melt-quenched amorphous B46Pb21Co17Fe16
functional: ML-r²SCAN
remark: a learned potential made the glass
formation energy per atom (E_form): 0.1 eV/atom